Machine-learning estimates, not calculations

{"compound": "wurtzite gallium nitride", "space_group": "#186", "system": "Zr hopping between interstitial positions, 4+ charge state", "method": "ML-predicted HSE06", "migration barrier [eV]": 1.8}
{"compound": "C", "space_group": "Fd-3m", "system": "Zn on C's site next to interstitial Mn", "method": "estimated HSE06", "E_bind for Fermi energy at the conduction band edge (energy cost of separating the pair) [eV]": 2.16}